ML-r2SCAN gives rhombohedral LaMoN₃ (R3c) an effective mass of the hole polaron of 1.49 mₑ.
ML-r2SCAN+rVV10 and r2SCAN predicts that monoclinic Ba₂Mg₂Sb₃ (C2/m) has an effective mass of the hole polaron of 0.59 mₑ.
ML-r2SCAN predicts that monoclinic Na₉Y₅Ag₆P₁₀O₄₀ (C2/m) has an effective mass of the hole polaron of 13.1 mₑ.
ML-r2SCAN predicts that HgSnS2 (Pmc21) has an effective mass of the hole polaron of 0.69 mₑ.
ML-r2SCAN gives monoclinic Mg₆ZnTe₃Se₄ (P2₁) an effective mass of the hole polaron of 1.22 mₑ.
ML-r2SCAN predicts that tetragonal ZnP₂N₄ (I4̄2d) has an effective mass of the hole polaron of 2.70 mₑ.
ML-r2SCAN predicts that TiIrSb (Pban) has an effective mass of the hole polaron of 0.92 mₑ.
ML-r2SCAN+rVV10 and r2SCAN predicts that orthorhombic RaNdAgTe₃ (Cmcm) has an effective mass of the hole polaron of 0.48 mₑ.
ML-r2SCAN predicts that BaAg2ZrTe4 (I222) has an effective mass of the hole polaron of 0.313 mₑ.
ML-r2SCAN gives triclinic InAg₃Pd₃F₁₉ (P1) an effective mass of the hole polaron of 7.6 mₑ.
ML-r2SCAN gives monoclinic Y₃AgSnSe₇ (C2/m) an effective mass of the hole polaron of 0.93 mₑ.
ML-r2SCAN+rVV10 and r2SCAN predicts that rhombohedral Bi₂TeS₂ (R3̄m) has an effective mass of the hole polaron of 1.21 mₑ.